Properties predicted by machine learning for known or invented materials (not first-principles results):

ML-r2SCAN meta-GGA gives AgCaAsO₄ (#63) (300 K) a lattice thermal conductivity κ_l in the absence of isotopic disorder of 2.8 W m⁻¹ K⁻¹. ML-r²SCAN+U gives MoTaCa₂O₆ (#14) (300 K) a lattice thermal conductivity κ_l in the absence of isotopic disorder of 6 W m⁻¹ K⁻¹. ML-r²SCAN+rVV10 gives Mg3SeS2 (P-3m1) (temperature: 300) a κ_L (avg., isotopically pure, 300 K, r2SCAN-BTE) of 6 W m⁻¹ K⁻¹. ML-r2SCAN meta-GGA gives WLaN₃ (#40) (temperature: 300) a κ_L (avg., isotopically pure, 300 K, r2SCAN-BTE) of 6 W m⁻¹ K⁻¹. ML-r2SCAN meta-GGA gives Zn₃Sc₃LaBaO₁₀ (#90) (300 K) a lattice thermal conductivity κ_l in the absence of isotopic disorder of 2.7 W m⁻¹ K⁻¹. ML-r2SCAN meta-GGA predicts that CaSiO₃ (#2) (300 K) has a lattice thermal conductivity κ_l in the absence of isotopic disorder of 4 W m⁻¹ K⁻¹. ML-r²SCAN+rVV10 gives RuTeBrCl (#2) a κ_L (avg., isotopically pure, 300 K, r2SCAN-BTE) of 6 W m⁻¹ K⁻¹. ML-r2SCAN meta-GGA predicts that LuBi(PO4)2 (I-4m2) (at 300 K) has a lattice thermal conductivity κ_l in the absence of isotopic disorder of 6 W m⁻¹ K⁻¹. ML-r²SCAN+rVV10 predicts that TiCd₃₀Se₃₂ (#215) (300 K) has a lattice thermal conductivity κ_l in the absence of isotopic disorder of 2.7 W m⁻¹ K⁻¹. ML-r²SCAN+rVV10 predicts that Na6TaNb2Ag3Te12 (Pm) has a κ_L (avg., isotopically pure, 300 K, r2SCAN-BTE) of 0.3 W m⁻¹ K⁻¹. ML-r²SCAN+rVV10 gives AlInTl₂S₄ (#121) (temperature: 300) a κ_L (avg., isotopically pure, 300 K, r2SCAN-BTE) of 0.7 W m⁻¹ K⁻¹. ML-r2SCAN meta-GGA predicts that TiPb₃O₈ (#87) (300 K) has a lattice thermal conductivity κ_l in the absence of isotopic disorder of 4 W m⁻¹ K⁻¹.